| formula | symmetry | theory | remark | ω_max(Γ) [cm^-1] |
|---|---|---|---|---|
| Bi₂NaO₃S₂H₃ | P2₁/m | ML-r²SCAN | without LO-TO splitting | 3610 |
| ordered Sr₀.₅Ca₀.₅O₂ | P2/c | ML-r²SCAN | without LO-TO splitting | 919 |
| Y4Sc6Cu5O20 | Imma | ML-r²SCAN | without LO-TO splitting | 688 |
| CdAl2Se2S2 | C2 | ML-r2SCAN+rVV10 | without LO-TO splitting | 445 |
| BaGe₂NbN₅ | P2₁/c | ML-r2SCAN+rVV10 | without LO-TO splitting | 945 |
| W₂MnNaO₈ | P1̄ | ML-r²SCAN | without LO-TO splitting | 945 |
| SnV₃Ca₃P₃O₂₀ | Cm | ML-r²SCAN | without LO-TO splitting | 1136 |
| NiFe₃Li₂Ge₃O₁₁ | P4₃32 | ML-r2SCAN+U | without LO-TO splitting | 730 |
| ordered TiP₂Te₀.₅Se₅.₅ | I4₁/amd | ML-r²SCAN | without LO-TO splitting | 503 |
| ZrMo(BSe3)2 | R-3 | ML-r2SCAN+U | without LO-TO splitting | 767 |
| Ru₂NiBaO₈ | C2/m | ML-r2SCAN+U | without LO-TO splitting | 856 |
| Co₂Sr₃Si₂ | P4/mbm | ML-r²SCAN | without LO-TO splitting | 381 |